Neither calculated nor measured, every value below is a machine-learned model's estimate of what the named method would find. Some random noise has been added.

The predicted work of separation (relaxed, with the impurity staying on whichever surface gives the lower energy) for an overlayer of Sb(0001) on bixbyite-type Sc2O3(110) with N at 4.4 atoms per nm² at the buried interface (remark: not checked against measurements), using estimated r2SCAN, is 0.0 J/m2.
The estimated r2SCAN minimum segregation energy (interface minus semiconductor interior, at the most favourable site) for a substitutional C atom at the interface of Ge(001) with an overlayer of amorphous Lu0.8Nb0.2O1.7 (remark: an idealized interface; a learned potential made the glass) is -1.1 eV.
In the case of Al substituting for Si in the interfacial region of Hf5Si3/SiGe(110) (remark: an idealized interface), the segregation energy (best interface site versus semiconductor bulk, negative values favour pile-up) from estimated r2SCAN is about -0.7 eV.
Based on estimated r2SCAN+rVV10, the relaxed interfacial work of separation for an interface holding 9.9 atoms/nm² of Cl between Sb(0001) and ZnO(10-10) (wurtzite structure) (remark: this method failed a lab check: a work of adhesion's change between two substrates) is estimated at 0.4 J/m².
